indium orthovanadate (InVO4) (space group P-1), (120) face by ML-r²SCAN+rVV10 → ionization potential (IP) 7.4 eV
ordered Ga0.5In0.5P(112) slab (space group P-4m2) by ML-r2SCAN → ionization potential (IP) 5.4 eV
Ba9Bi2Te6(0001) slab (space group P-3m1) by ML-r²SCAN+rVV10 → ionization potential (IP) 2.7 eV
Ba2CdTe3(031) slab (space group Pnma) by ML-r²SCAN+rVV10 → ionization potential (IP) 4.6 eV
hafnium(IV) oxide (HfO2) (space group P4_2/mnm), (100) face by ML-r²SCAN+rVV10 → ionization potential (IP) 7.9 eV
Mg3Ge5Re4O6N10 (space group R3m), (11-20) surface by ML-r2SCAN → ionization potential (IP) 5.1 eV
sodium triniobate (NaNb3O8) (space group P2_1/c), (111) face by ML-r2SCAN → ionization potential (IP) 7.6 eV
DyNiSb(110) slab (space group F-43m) by ML-r2SCAN (remark: 4f levels left out) → ionization potential (IP) 3.7 eV
HoBeO(AsO4) (space group P2_1/c), (10-2) face by ML-r2SCAN (remark: 4f levels left out) → ionization potential (IP) 7.2 eV
RbAg(NO3)2 (space group P21/c), (001) surface by ML-r2SCAN → ionization potential (IP) 6.0 eV
yttrium orthoarsenate (YAsO4) (space group P2_1/c), (001) face by ML-r²SCAN+rVV10 → ionization potential (IP) 7.8 eV
Al2CS(116) slab (space group I-42d) by ML-r2SCAN → ionization potential (IP) 5.1 eV